ML-r²SCAN gives the dilute limit of Ca doping in tungsten (W) (Im-3m) a heat of solution from its element of 3.91 eV.

ML-r²SCAN predicts that the dilute limit of Nb doping in gallium (Ga) (Im-3m) has a heat of solution from its element of -0.55 eV.

ML-r²SCAN predicts that the dilute limit of Rh doping in alpha-tantalum has a heat of solution from its element of -1.49 eV.

ML-r²SCAN+rVV10 predicts that a dilute Se solute in As (Cmce) has a heat of solution from its element of 0.06 eV.